Estimates, from a fitted model

compound | ML-estimated band gap [eV]
In3KO5, 3.15
Na2RbP, 1.12
Co0.92Mg0.08Sb2O6, 1.98
Li1.85Ag0.15S, 3.59
Cs3Sm0.23Sb1.77Br9, 2.51
Dy3.8Ce0.2Te3Se4, 0.81
Lu7RbO11, 5.42
Ag2GeS2.31Se0.69, 1.79